- Si0.5625Ge0.4375/Si0.46875Ge0.53125 heterostructure, pseudomorphic on Si0.40625Ge0.59375(001): ML-HSE06 + spin-orbit coupling (remark: this method failed a lab check) valence-band offset (Si0.5625Ge0.4375 minus Si0.46875Ge0.53125) -0.05 eV
- In0.5625Al0.0625Ga0.375As/GaP0.6875Sb0.3125 heterostructure, pseudomorphic on In0.375Al0.625As(001): ML-HSE06 + spin-orbit coupling (remark: this method failed a lab check) valence-band offset (In0.5625Al0.0625Ga0.375As minus GaP0.6875Sb0.3125) -0.21 eV
- GaAs/GaAs0.125P0.625Sb0.25 heterostructure, pseudomorphic on InP(110): ML-HSE06 + spin-orbit coupling (remark: this method failed a lab check) valence-band offset (GaAs minus GaAs0.125P0.625Sb0.25) -0.08 eV
- In0.3125Al0.6875N/Al0.75Ga0.25N on GaN(0001): ML-HSE06 + spin-orbit coupling (remark: this method failed a lab check) valence-band offset (In0.3125Al0.6875N minus Al0.75Ga0.25N) 0.42 eV
- CdS/Al0.125Ga0.875N heterostructure, pseudomorphic on ZnO(10−10): ML-HSE06 + spin-orbit coupling (remark: this method failed a lab check) valence-band offset (CdS minus Al0.125Ga0.875N) -0.33 eV
- Ge/Cd0.125Mg0.875S0.625Se0.375 on Si(110): ML-HSE06 + spin-orbit coupling (remark: this method failed a lab check) valence-band offset (Ge minus Cd0.125Mg0.875S0.625Se0.375) 2.49 eV
- AlSb/In0.125Ga0.875Sb heterostructure, pseudomorphic on InP(110): ML-HSE06 + spin-orbit coupling (remark: this method failed a lab check) valence-band offset (AlSb minus In0.125Ga0.875Sb) -0.49 eV
- Al0.1875Ga0.8125As0.4375P0.5625/In0.3125Al0.6875P heterostructure, pseudomorphic on In0.25Al0.75As(001): ML-HSE06 + spin-orbit coupling (remark: this method failed a lab check) valence-band offset (Al0.1875Ga0.8125As0.4375P0.5625 minus In0.3125Al0.6875P) 0.52 eV
- Al0.125Ga0.875As/In0.3125Al0.6875As on InP(001): ML-HSE06 + spin-orbit coupling (remark: this method failed a lab check) valence-band offset (Al0.125Ga0.875As minus In0.3125Al0.6875As) 0.41 eV
- In0.6875Al0.3125P/Al0.3125Ga0.6875As0.0625Sb0.9375 heterostructure, pseudomorphic on InP(001): ML-HSE06 + spin-orbit coupling (remark: this method failed a lab check) valence-band offset (In0.6875Al0.3125P minus Al0.3125Ga0.6875As0.0625Sb0.9375) -1.17 eV
- Hg0.375Cd0.625Se/Zn0.75Cd0.25Te heterostructure, pseudomorphic on GaSb(001): ML-HSE06 + spin-orbit coupling (remark: this method failed a lab check) valence-band offset (Hg0.375Cd0.625Se minus Zn0.75Cd0.25Te) -0.54 eV
- Al0.5Ga0.5As/Si0.75Ge0.25 heterostructure, pseudomorphic on Si(001): ML-HSE06 + spin-orbit coupling (remark: this method failed a lab check) valence-band offset (Al0.5Ga0.5As minus Si0.75Ge0.25) -0.04 eV